Machine-learning estimates, not calculations

wurtzite aluminum nitride (P6$_{3}$mc), Mn$_\text{Al}$–Ti$_\text{Al}$ complex | ML-estimated HSE (remark: shallow levels aren't counted) | transition level above valence band (0/-1): 4.03 eV
diamond cubic silicon (Fd$\bar{3}$m), Mn$_\text{i}$–Na$_\text{i}$ complex | ML-estimated HSE (remark: shallow levels aren't counted) | transition level above valence band (+2/+1): 0.65 eV
h-boron nitride, K$_\text{B}$–P$_\text{N}$ complex | surrogate HSE (remark: shallow levels aren't counted) | transition level above valence band (+3/+2): 0.56 eV
beta-gallium oxide, K$_\text{Ga}$–Ti$_\text{Ga}$ complex | ML-estimated HSE | binding energy (positive if they attract) (between neutral defects): 2.96 eV
4H-SiC (P63mc), P on Si's site next to interstitial Be | surrogate HSE (remark: shallow levels aren't counted) | transition level above valence band (+3/+1): 1.29 eV
wurtzite GaN (P63mc), Cl on N's site next to interstitial Cr | surrogate HSE | binding energy (positive if they attract) (Cl_N(+2) + Cr_i(0) → Cl_N–Cr_i(+2)): 0.25 eV
Y2O3 (Ia-3), K migration by the vacancy mechanism, bixbyite, on Y's site, paired with a vacancy of Y, charge -5 | ML-estimated r²SCAN | migration barrier: 2.48 eV
2H-WS2 (P63/mmc), Cl on S's site next to Sn on W's site | ML-HSE | binding energy (positive if they attract) (Cl_S(+1) + Sn_W(-2) → Cl_S–Sn_W(-1)): 1.45 eV